Machine-learning estimates for possibly hypothetical materials (not simulated directly):

[ML-r2SCAN+rVV10] amorphous Si84La6K6Mg4 oxide (remark: a learned potential made the glass): formation energy per atom (E_form) = -3.02 eV atom⁻¹
[ML-r2SCAN+rVV10] a-C0.82H0.08N0.05Ge0.05 (3.075 g/cm3) (remark: a learned potential made the glass): formation energy per atom (E_form) = 0.51 eV atom⁻¹
[ML-r2SCAN+rVV10] amorphous H45N24B25Si6 at 2.492 g/cm³ (remark: a learned potential made the glass): formation energy per atom (E_form) = -0.34 eV atom⁻¹
[ML-r2SCAN+rVV10] a-Al0.54Bi0.46O1.5 (remark: a learned potential made the glass): formation energy per atom (E_form) = -2.34 eV atom⁻¹
[ML-r2SCAN+rVV10] a-Si49Se42Te9 (remark: a learned potential made the glass): formation energy per atom (E_form) = -0.19 eV atom⁻¹
[ML-r2SCAN+rVV10] a-ZnO-SnO2-SiO2 (42 mol% SnO2 and 15 mol% SiO2, balance ZnO) (remark: a learned potential made the glass): formation energy per atom (E_form) = -1.89 eV atom⁻¹
[ML-r2SCAN+rVV10] a-TiO2-B2O3-SrO (24.2 mol% B2O3 and 13.7 mol% SrO, balance TiO2) (remark: a learned potential made the glass): formation energy per atom (E_form) = -3.03 eV atom⁻¹
[ML-r2SCAN+rVV10] a-Ti0.6Zr0.36Si0.04O2 (remark: a learned potential made the glass): formation energy per atom (E_form) = -3.42 eV atom⁻¹
[ML-r2SCAN meta-GGA] Zr63B20Si17 metallic glass (remark: a learned potential made the glass): formation energy per atom (E_form) = -0.41 eV atom⁻¹
[ML-r2SCAN+rVV10] a-Al2O3-TiO2 (41.3 mol% TiO2, balance Al2O3) (remark: a learned potential made the glass): formation energy per atom (E_form) = -3.25 eV atom⁻¹
[ML-r2SCAN+rVV10] a-MgO-B2O3-Al2O3 (18 mol% B2O3 and 15.3 mol% Al2O3, balance MgO) (remark: a learned potential made the glass): formation energy per atom (E_form) = -2.92 eV atom⁻¹
[ML-r2SCAN+rVV10] a-S62Ge32Te6 (remark: a learned potential made the glass): formation energy per atom (E_form) = -0.24 eV atom⁻¹